Formula	Space group	Functional	Strongest infrared line's intensity [km/mol]
Tl$_2$S$_2$	No. 189	ML-r²SCAN+rVV10 and r²SCAN	304
perovskite TbScO$_3$	-	ML-r²SCAN	737
LiMnSb	No. 129	ML-r²SCAN+rVV10 and r²SCAN	342
C$_{20}$H$_{13}$N$_3$S	No. 166	ML-r²SCAN	1549
InPd$_2$NbS$_4$	No. 40	ML-r²SCAN	382
Ba$_2$TlO$_3$F	No. 129	ML-r²SCAN	1141
SrB$_5$O$_7$F$_3$	No. 149	ML-r²SCAN	3640
Ca3CdCl8	R-3m	ML-r²SCAN+rVV10 and r²SCAN	1065